1. Ca3 Np1 O7 (Cmcm): ML-HSE06 estimated direct band gap 2.35 eV